ML-r2SCAN gives glassy (SiO$_{2}$)$_{0.571}$(Sc$_{2}$O$_{3}$)$_{0.214}$(Al$_{2}$O$_{3}$)$_{0.214}$ (remark: a learned potential made the glass) a per-atom formation energy of -3.2 eV per atom.
ML-r2SCAN predicts that lanthanum molybdenum tungsten oxide (La$_{4}$Mo$_{3}$W$_{3}$O$_{24}$) (space group P-1, No. 2) has a CBM effective mass of 13 m_0.